{"compound": "Ta₂Ni(110)/In₂Ge₂O₇(010) interface", "method": "ML-r2SCAN+rVV10 with HSE06 band edges", "remark": "this method failed a lab check", "electron Schottky barrier [eV]": -0.05}
{"compound": "La8Be3HgSe16", "space_group": "R3m", "method": "ML-HSE06", "estimated bandgap [eV]": 1.84}
{"compound": "Zn4SeS3", "space_group": "R3m", "system": "interstitial H, in the growth that favours it most", "method": "ML-r2SCAN+rVV10 with HSE06 band edges", "remark": "further charges may be stable", "defect formation enthalpy with the Fermi energy at midgap [eV]": 2.21}
{"compound": "hexagonal BiBaRb", "space_group": "P6̄2m", "system": "Bi vacancy", "method": "ML-r2SCAN+rVV10 with HSE06 band edges", "remark": "further charges may be stable", "acceptor level (0/-1) above E_v [eV]": 1.18}
{"compound": "orthorhombic SnInAlY₄Na", "space_group": "Cmcm", "method": "ML-r²SCAN", "plasma frequency ω_p [eV]": 1.97}
{"compound": "orthorhombic Li₂KBO₃", "space_group": "Pmmn", "method": "ML-HSE06", "estimated bandgap [eV]": 6.12}
{"compound": "trigonal ordered LiNbSe₀.₅S₁.₅", "space_group": "P3m1", "method": "ML-r²SCAN", "average electron effective mass [m₀]": 0.68}
{"compound": "orthorhombic yttrium orthoferrite", "space_group": "Pnma", "system": "(1 2 1)-oriented surface", "method": "ML-PBEsol", "ionisation energy [eV]": 5.56}
{"compound": "orthorhombic CdAg₂GeTe₂Se₂", "space_group": "Fmm2", "system": "Li at the Cd position", "method": "ML-r2SCAN+rVV10 with HSE06 band edges", "remark": "further charges may be stable", "acceptor level (0/-1) above E_v [eV]": 0.04}
{"compound": "monoclinic CdAu₄P₁₂", "space_group": "P2₁/c", "method": "ML-r²SCAN", "remark": "without LO-TO splitting", "highest optical phonon frequency at Γ [1/cm]": 470}
{"compound": "tetragonal CuCd₃O₂", "space_group": "P4₂/mnm", "system": "neutral O vacancy, O-rich chemical potentials", "method": "ML-r²SCAN", "formation enthalpy [eV]": 2.47}
{"compound": "Cu2CdI4", "space_group": "P-42m", "system": "(110) surface, from the bulk band edges", "method": "ML-HSE06", "ionisation energy [eV]": 6.04}
{"compound": "orthorhombic InAuSe₂", "space_group": "Pnna", "method": "ML-r2SCAN+rVV10", "average electron effective mass [m₀]": 0.37}
{"compound": "orthorhombic Nb₄MnNiO₁₂", "space_group": "Cmmm", "system": "(0 1 0)-oriented surface", "method": "ML-r²SCAN", "ionisation energy [eV]": 6.02}
{"compound": "monoclinic GaAuSr₃", "space_group": "C2/m", "method": "ML-r²SCAN", "ΔH_f [eV atom⁻¹]": -0.48}
{"compound": "crystalline IrW on amorphous Al2O3", "method": "ML-r²SCAN", "remark": "a learned potential made the glass; this method failed a lab check", "effective work function [eV]": 4.83}
{"compound": "amorphous Ti₀.₆₆Hf₀.₂₁Ta₀.₁₃O₁.₅₈N₀.₃₂₄", "method": "ML-r2SCAN+rVV10", "remark": "a learned potential made the glass", "ΔE_form [eV atom⁻¹]": -3.04}
{"compound": "tetragonal ordered BaZr₀.₈₇₅Ti₀.₁₂₅O₃", "space_group": "P4mm", "method": "ML-HSE06", "ion-clamped dielectric constant": 4.31}
{"compound": "MgS/HgₓZn₁₋ₓSe (x = 0.125) on GaAs(001)", "method": "ML-HSE06 with spin–orbit coupling", "remark": "this method failed a lab check", "conduction band step from MgS to Hg₀.₁₂₅Zn₀.₈₇₅Se [eV]": -0.92}
{"compound": "crystalline Zr₃ScN₄/a-Al₂O₃ gate stack, interfacial oxygen 7 nm⁻²", "method": "ML-r²SCAN", "remark": "a learned potential made the glass", "rigid work of separation [J m-2]": 4.13}
{"compound": "Cs2PdCl4", "space_group": "P4/mmm", "method": "ML-r2SCAN+rVV10", "ΔH_f [eV atom⁻¹]": -1.69}
{"compound": "hexagonal silicon carbide", "space_group": "P6₃mc", "system": "Ge at the Si position", "method": "an ML model of the study of a defect (r2SCAN, against HSE06's band edges, with one trapped carrier's self-interaction removed)", "remark": "further charges may be stable", "defect formation energy at mid-gap under the most favorable growth conditions [eV]": 0.80}
{"compound": "In₀.₁₈₇₅Al₀.₈₁₂₅As₀.₉₃₇₅P₀.₀₆₂₅/In₀.₂₅Al₀.₅Ga₀.₂₅As₀.₀₆₂₅P₀.₉₃₇₅ on AlAs(001)", "method": "ML-HSE06 with spin–orbit coupling", "remark": "this method failed a lab check", "conduction band step from In₀.₁₈₇₅Al₀.₈₁₂₅As₀.₉₃₇₅P₀.₀₆₂₅ to In₀.₂₅Al₀.₅Ga₀.₂₅As₀.₀₆₂₅P₀.₉₃₇₅ [eV]": -0.13}
{"compound": "amorphous Ti37La36Ba27 oxide", "method": "ML-r2SCAN+rVV10", "remark": "a learned potential made the glass", "ΔE_form [eV atom⁻¹]": -3.49}
{"compound": "amorphous Si₀.₈Zr₀.₁₆B₀.₀₄O₁.₄₆₅N₀.₃₄₄", "method": "ML-r²SCAN", "remark": "a learned potential made the glass", "static relative permittivity": 6.16}
{"compound": "monoclinic PtNi₆Cd₆Ca₃O₂₀", "space_group": "Cm", "method": "ML-r²SCAN", "ΔH_f [eV atom⁻¹]": -1.44}
{"compound": "rhombohedral Al₂SrSb₂O₇", "space_group": "R32", "system": "C at the O position", "method": "ML-DD-RSH-CAM", "remark": "further charges may be stable", "donor level (+1/0) above E_v [eV]": 2.64}
{"compound": "tetragonal SnMnNa₂Se₄", "space_group": "I4̄2m", "system": "Na vacancy diffusion, ion charge: 1, path: the easiest", "method": "ML-HSE06 on a learned potential's paths", "activation energy for migration [eV]": 0.36}
{"compound": "diamond(111)–Ti₃Pd₅ interface", "method": "ML-r²SCAN", "interface energy per unit area [J m-2]": 2.94}
{"compound": "CrFe5Ir6", "space_group": "Immm", "method": "ML-r²SCAN", "plasma frequency ω_p [eV]": 3.33}
{"compound": "KNdTe₂(101̄4) deposited on CdTe(110)", "method": "ML-r2SCAN+rVV10 with HSE06 band edges", "remark": "4f levels left out", "valence band step from CdTe to KNdTe₂ [eV]": -0.03}
{"compound": "Al(001)–Pd-terminated PdCoO₂(0001) interface", "method": "ML-r2SCAN+rVV10", "remark": "this method failed a lab check", "W_sep [J m-2]": 5.47}